Machine-learning estimates, not calculations

| crystal | functional | remark | work of separation [J/m²] |
|---|---|---|---|
| Sc5Si3(0001) [P6_3/mcm] on top of SnSb2Te4(0001) [R-3m] | ML-r2SCAN+rVV10 | this method failed a lab check: work of separation | 1.99 |
| cobalt(10-10) [P6_3/mmc] on top of Ru2B3(10-11) [P6_3/mmc] | ML-r2SCAN+rVV10 | - | 4.34 |
| strontium hafnate (010) [Pnma] on top of cesium hydride (100) [Fm-3m] | ML-r2SCAN+rVV10 | - | 0.67 |
| ScRh3(111) [Pm-3m] on top of CaAg(010) [Cmcm] | ML-r2SCAN+rVV10 | - | 2.31 |